chromium vanadium sulfide (CrVS3) (#11), (001) face / ML-DFT-r2SCAN / surface energy: 0.53 J/m²
K2Sc2Bi2S (I4/mmm), (100) surface / ML-r2SCAN+rVV10 / surface energy: 0.52 J/m²
intermetallic Mn2FeAu2 (001) surface (#139) / ML-DFT-r2SCAN / surface energy: 1.16 J/m²
cobalt copper nickel selenide (Co3CuNi9Se20) (#147), (10-10) face / ML-r2SCAN+rVV10 / surface energy: 0.81 J/m²
LiSrNiMg2BN4 (001) surface (#11) / ML-DFT-r2SCAN / surface energy: 0.85 J/m²
tantalum rhodium nitride (Ta2Rh6N) (#225), (111) face / ML-DFT-r2SCAN / surface energy: 1.95 J/m²
Mn5Ru (P2/m), (013) surface / ML-DFT-r2SCAN / surface energy: 1.87 J/m²
Ca10Pt7Si3 (P63/mcm), (10-11) surface / ML-DFT-r2SCAN / surface energy: 0.89 J/m²
La4YMg4Sc2Zn5 (112) surface (#123) / ML-DFT-PBEsol / surface energy: 1.06 J/m²
thorium iron phosphide (Th2Fe9P) (#156), (01-12) face / ML-DFT-r2SCAN / surface energy: 1.86 J/m²
intermetallic Cr2Ir (110) surface (#139) / ML-DFT-r2SCAN / surface energy: 2.40 J/m²
lanthanum palladium oxide (La2Pd2O7) (#227), (110) face / ML-r2SCAN+rVV10 / surface energy: 1.57 J/m²
CaSc3Pt2Ga2 (P3m1), (01-11) surface / ML-DFT-PBEsol / surface energy: 1.16 J/m²
AgGaAl (I4mm), (100) surface / ML-DFT-r2SCAN / surface energy: 0.73 J/m²
beryllium molybdenum nitride (BeMoN2) (#115), (100) face / ML-r2SCAN+rVV10 / surface energy: 2.82 J/m²
Tl2AsP (310) surface (#127) / ML-DFT-r2SCAN / surface energy: 0.23 J/m²
YNb3S6 (P6322), (0001) surface / ML-DFT-r2SCAN / surface energy: 1.08 J/m²
CuPS (130) surface (#82) / ML-r2SCAN+rVV10 / surface energy: 0.62 J/m²
NaBaAgGeS4 (211) surface (#82) / ML-DFT-r2SCAN / surface energy: 0.48 J/m²
ruthenium germanide (RuGe) (#12), (31-1) face / ML-DFT-r2SCAN / surface energy: 1.64 J/m²
CaLa2SiPN2 (111) surface (#12) / ML-DFT-r2SCAN / surface energy: 0.78 J/m²
intermetallic La8Tc (20-1) surface (#12) / ML-DFT-r2SCAN / surface energy: 0.67 J/m²
intermetallic Ba2CuAl4Pt2 (114) surface (#139) / ML-DFT-r2SCAN / surface energy: 0.83 J/m²
tin sulfide (Sn8S11) (#5), (111) face / ML-r2SCAN+rVV10 / surface energy: 0.30 J/m²